Compound; Space group; System; Functional; Remark; Result
monoclinic C4 N5 Rb1; P2_1/c; -; ML-r2SCAN; -; ion-clamped dielectric constant 2.4
amorphous Th46Si38Mg16 oxide; -; -; ML-r2SCAN; a learned potential made the glass; formation energy per atom -3.2 eV/atom
orthorhombic Fe2 S3; Pbcn; (100) surface; ML-r2SCAN+rVV10; -; work function φ 5.7 eV
trigonal Ag2 Au4 Pd6 Sc9; P3; -; ML-r2SCAN; -; bulk modulus B 113 GPa